All values below are estimates from a machine-learned model of what the named method would give, not calculations or measurements. Some random noise has been added.

Estimated work of separation (relaxed, with the impurity staying on whichever surface gives the lower energy) for Cr(110) deposited over B at 0.33 monolayer coverage on Si3N4(10-10) (β-silicon nitride structure) (remark: not checked against measurements) (surrogate r2SCAN): 2.66 J/m².
The surrogate r2SCAN+rVV10 functional places the work of separation (relaxed, with the impurity staying on whichever surface gives the lower energy) for the Cr(110)/Ta2C(01-11) (anti-CdI2 structure) stack with 8.0 atoms of H per square nanometre between the layers (remark: this method has passed no lab check, and failed one on pairs that react) at 3.24 J/m2.
Within surrogate r2SCAN+rVV10, the work of separation (relaxed separated slabs minus the joined interface, per unit area, with the impurity on its preferred side) for TaSi2(11-21) (C40 structure) coated with Al(001), with 3.5 atoms/nm² of F at the boundary (remark: this method has passed no lab check, and failed one on pairs that react) comes to about 2.1 J/m².
The surrogate r2SCAN functional places the work of separation for the Al3Sc(111)/CrB-type NbB(010) interface after the addition of a sheet density of 1.3e15 C atoms per cm² (remark: not checked against measurements) at 2.7 J/m².
